ML estimates for known or invented materials:

Task: estimate the ML-r2SCAN result for SrPdZnSi2 in I-4m2.
Answer: abs. cross section per particle volume (small sphere in water, 400–700 nm) 15.2 μm²/μm³

Task: estimate the ML-r2SCAN result for Mg3In2Ga in P4/mmm.
Answer: abs. cross section per particle volume (small sphere in water, 400–700 nm) 6.39 μm²/μm³

Task: estimate the ML-r2SCAN result for MgAuIr6 in Fm-3m.
Answer: abs. cross section per particle volume (small sphere in water, 400–700 nm) 10.1 μm²/μm³

Task: estimate the ML-r2SCAN result for Hf2ZrInB in P4/mmm.
Answer: abs. cross section per particle volume (small sphere in water, 400–700 nm) 7.52 μm²/μm³

Task: estimate the ML-r2SCAN result for Ba8Si12GeAu3 in P4/mmm.
Answer: abs. cross section per particle volume (small sphere in water, 400–700 nm) 13.3 μm²/μm³

Task: estimate the ML-r2SCAN result for TaRuRhGe in I-4m2.
Answer: abs. cross section per particle volume (small sphere in water, 400–700 nm) 7.63 μm²/μm³

Task: estimate the ML-r2SCAN result for Zn3Ag4Sn4 in Immm.
Answer: abs. cross section per particle volume (small sphere in water, 400–700 nm) 9.8 μm²/μm³

Task: estimate the ML-r2SCAN result for La2Ir3Ga in Fmmm.
Answer: abs. cross section per particle volume (small sphere in water, 400–700 nm) 12.3 μm²/μm³

Task: estimate the ML-r2SCAN result for MnRu3As8 in P2/m.
Answer: abs. cross section per particle volume (small sphere in water, 400–700 nm) 6.12 μm²/μm³

Task: estimate the ML-r²SCAN+rVV10 result for CaMgS in P63/mmc.
Answer: abs. cross section per particle volume (small sphere in water, 400–700 nm) 28.0 μm²/μm³

Q: What does ML-r2SCAN give for Sc3HfIn in P21/m?
A: The abs. cross section per particle volume (small sphere in water, 400–700 nm) is 17.3 μm²/μm³.

Task: estimate the ML-r²SCAN+rVV10 result for Sr4GePN in Cmmm.
Answer: abs. cross section per particle volume (small sphere in water, 400–700 nm) 10.8 μm²/μm³

Task: estimate the ML-r2SCAN result for Hf3CuGe3 in P4/nbm.
Answer: abs. cross section per particle volume (small sphere in water, 400–700 nm) 12.5 μm²/μm³

Q: What does ML-r²SCAN+rVV10 give for Ba2AgZn in P63/mmc?
A: The abs. cross section per particle volume (small sphere in water, 400–700 nm) is 52.9 μm²/μm³.

Q: What does ML-r2SCAN give for Sr6Ca2Mg in P42/mnm?
A: The abs. cross section per particle volume (small sphere in water, 400–700 nm) is 65.0 μm²/μm³.

Task: estimate the ML-r2SCAN result for Ge3RhPt2BeSn2 in Amm2.
Answer: abs. cross section per particle volume (small sphere in water, 400–700 nm) 12.2 μm²/μm³

Q: What does ML-r2SCAN give for TmNiGe2 in Cmcm?
A: The abs. cross section per particle volume (small sphere in water, 400–700 nm) is 14.8 μm²/μm³.

Task: estimate the ML-r2SCAN result for Ca2Pd4PtSn3 in P-4m2.
Answer: abs. cross section per particle volume (small sphere in water, 400–700 nm) 30.4 μm²/μm³

Task: estimate the ML-r2SCAN result for TaIrP in Pnma.
Answer: abs. cross section per particle volume (small sphere in water, 400–700 nm) 9.3 μm²/μm³

Task: estimate the ML-r2SCAN result for La2Ge5Ga in Amm2.
Answer: abs. cross section per particle volume (small sphere in water, 400–700 nm) 13.8 μm²/μm³

Task: estimate the ML-r2SCAN result for RhPt12Zn3 in P4/mmm.
Answer: abs. cross section per particle volume (small sphere in water, 400–700 nm) 13.0 μm²/μm³

Q: What does ML-r2SCAN give for Pd6ZnSb in Amm2?
A: The abs. cross section per particle volume (small sphere in water, 400–700 nm) is 19.4 μm²/μm³.

Task: estimate the ML-r2SCAN result for La3Ti2Nb10Ni6Sb6 in P4/nmm.
Answer: abs. cross section per particle volume (small sphere in water, 400–700 nm) 12.4 μm²/μm³

Task: estimate the ML-r2SCAN result for AgTi3Te6 in P-31m.
Answer: abs. cross section per particle volume (small sphere in water, 400–700 nm) 13.8 μm²/μm³

Task: estimate the ML-r²SCAN+rVV10 result for MgNi5SnAs5 in I4/mcm.
Answer: abs. cross section per particle volume (small sphere in water, 400–700 nm) 16.0 μm²/μm³

Task: estimate the ML-r2SCAN result for Zr6GeN3 in P21/m.
Answer: abs. cross section per particle volume (small sphere in water, 400–700 nm) 15.8 μm²/μm³

Task: estimate the ML-r2SCAN result for Al2CoAg8Pd3Se7 in P-3m1.
Answer: abs. cross section per particle volume (small sphere in water, 400–700 nm) 14.8 μm²/μm³

Q: What does ML-r2SCAN give for Pt2Ga4Zn3 in P-1?
A: The abs. cross section per particle volume (small sphere in water, 400–700 nm) is 12.3 μm²/μm³.

Task: estimate the ML-r²SCAN+rVV10 result for chalcopyrite CdSnSb2.
Answer: abs. cross section per particle volume (small sphere in water, 400–700 nm) 9.5 μm²/μm³

Task: estimate the ML-r2SCAN result for Ba3Cu4Al2 in C2/m.
Answer: abs. cross section per particle volume (small sphere in water, 400–700 nm) 28.2 μm²/μm³

Task: estimate the ML-r2SCAN result for YPdSn in P-62m.
Answer: abs. cross section per particle volume (small sphere in water, 400–700 nm) 14.6 μm²/μm³

Task: estimate the ML-r2SCAN result for HfTaSrGe in F-43m.
Answer: abs. cross section per particle volume (small sphere in water, 400–700 nm) 15.8 μm²/μm³